These notes report only estimates from a machine-learned model of what the named methods would give, not calculations or measurements. Some random noise has been added.

Note that the ML-estimated HSE06 pair binding energy (neutral charge states, negative if unbound) for one Zr atom in an interstitial position as a nearest neighbour of a single Pt interstitial in SiO2 (P3221) is about 3.6 eV.
The ML-estimated HSE06 value of the defect-pair binding energy for an extra Cr atom between lattice sites trapped at a vacant N site in bulk hexagonal BN (remark: all defects neutral) is 3.6 eV.
The short answer is that the ML-estimated HSE06 binding energy (separated minus paired, all defects neutral) for monoclinic HfO2 containing one Sn atom in place of a host Hf atom and one Ni atom in an interstitial position as nearest neighbours is 0.59 eV.
Applied to monolayer MoS2 containing an adsorbed Mn atom and the F adatom as nearest neighbours (remark: all defects neutral), ML-estimated HSE06 gives the defect-pair binding energy as 4.43 eV.
This section concerns an interstitial F atom immediately neighbouring C at a site normally held by Se in zinc-blende ZnSe, whose pair binding energy (energy of the isolated neutral defects minus that of the neutral pair) in ML-estimated HSE06 is about 1.3 eV.
Based on ML-estimated HSE06, the complex binding energy (sum of the two neutral formation energies minus that of the neutral pair) for a complex of substitutional Nb on the Sn site and a single Sc atom replacing Sn at nearest-neighbour separation in rutile SnO2 is estimated at 3.0 eV.
The value we adopt for the ML-estimated HSE06 binding energy (separated minus paired, all defects neutral) of the nearest-neighbour configuration of an interstitial Co atom and a single Ta interstitial in Si2N2O is 2.6 eV.
System: Mn occupying one Zn site as a nearest neighbour of a vacant Zn site in ZnSe; functional: ML-estimated HSE06; binding energy (cost of moving the two defects far apart, all species neutral): 2.68 eV.
At the ML-estimated HSE06 level, the pair dissociation energy (energy needed to split the neutral pair into isolated neutral defects) for As at a site normally held by O next to As on the Zr sublattice in monoclinic ZrO2 is 3.9 eV.
When a pair of adjacent defects in monolayer WS2 comprising one Au atom adsorbed on the sheet and the Fe adatom is treated with ML-estimated HSE06, the neutral complex binding energy is 2.5 eV.
Using ML-estimated HSE06, we find that the neutral binding energy (referenced to the two isolated neutral defects, positive if pairing is favoured) for fluorite CeO2 with the P_O substitutional defect sitting right next to Se at a site normally held by O is about 1.1 eV.
What does ML-estimated HSE06 give for the binding energy (cost of moving the two defects far apart, all species neutral) of zinc-blende GaP with the Ru_Ga substitutional defect sitting right next to Mg on the Ga sublattice? 0.3 eV.
